ML-r²SCAN+rVV10 gives Sr3MgCd3TeSe6 (space group Pmn21) a mean lattice thermal conductivity with one isotope of each element at 300 K by the Boltzmann equation in r2SCAN of 1.20 W/(m K).
ML-r2SCAN gives Li$_{4}$Mg$_{2}$SnGe (space group Fm-3m, No. 225) (temperature: 300) a mean lattice thermal conductivity with one isotope of each element at 300 K by the Boltzmann equation in r2SCAN of 3.06 W/(m K).
ML-r2SCAN gives CaIr$_{2}$As$_{2}$ (space group P3$_{2}$21, No. 154) (calculated at 300 K) an isotopically pure lattice thermal conductivity of 2.91 W/(m K).
ML-r²SCAN+rVV10 predicts that Ag$_{3}$ZrTeI$_{5}$ (space group Cm, No. 8) (temperature: 300) has a mean lattice thermal conductivity with one isotope of each element at 300 K by the Boltzmann equation in r2SCAN of 0.33 W/(m K).
ML-r2SCAN gives tetragonal SrCdO₂ (strontium cadmium oxide) (space group P4/mmm, tetragonal) (calculated at 300 K) an isotopically pure lattice thermal conductivity of 6.1 W/(m K).
ML-r²SCAN+D4 gives Pb$_{3}$MgSe$_{2}$S$_{2}$ (space group I4/mmm, No. 139) (temperature: 300) a mean lattice thermal conductivity with one isotope of each element at 300 K by the Boltzmann equation in r2SCAN of 1.26 W/(m K).
ML-r²SCAN+rVV10 gives Na2SrGeS4 (space group P1) (at 300 K) an isotopically pure lattice thermal conductivity of 0.82 W/(m K).
ML-r2SCAN gives Sn$_{4}$SeS$_{5}$ (space group Cccm, No. 66) (calculated at 300 K) an isotopically pure lattice thermal conductivity of 1.21 W/(m K).